Formula	Symmetry	Case	Theory	Valence band maximum below the vacuum level [eV]
Bi₂Se₂Te	Immm, orthorhombic	(010) surface plane	ML-r2SCAN+rVV10	5.30
YScN2	R-3m	(10-14) surface	ML-r2SCAN meta-GGA	3.39